compound; functional; remark; Young's modulus [GPa]
amorphous SiYOxNy (Si:Y = 82:18, O:N = 56:44); ML-r2SCAN+rVV10; a learned potential made the glass; 137
amorphous Si0.95Hf0.05O2; ML-r2SCAN+rVV10; a learned potential made the glass; 69
amorphous Al48N36Si16 at 2.648 g/cm³; ML-r2SCAN+rVV10; a learned potential made the glass; 223
amorphous Ge42As25Te33; ML-r2SCAN+rVV10; a learned potential made the glass; 33.5